These calculated values have been blurred a little, so none is exact

crystal; symmetry; system; theory; binding energy Eb (energy cost of separating the pair) for V_{Si}^0 + H_{i}^+ → (V_{Si}-H_{i})^+ [eV]
zincblende Si0.5Ge0.5; F-43m; vacancy on the silicon sublattice paired with an interstitial hydrogen atom, an ordered alloy; approximate HSE06; 2.05